ML-r2SCAN+rVV10 and r2SCAN predicts that trigonal BaSr3Ca2Se6 [No. 164] has an electron–LO-phonon coupling constant αe of 1.8.

ML-r2SCAN predicts that orthorhombic Ge3WO8 [No. 20] has an electron–LO-phonon coupling constant αe of 2.5.